# Surrogate-model predictions for materials that may not exist

Heusler Pd2MnSn(111) slab
functional: ML-r²SCAN
direction-averaged surface stress (tensile positive): 1.04 N/m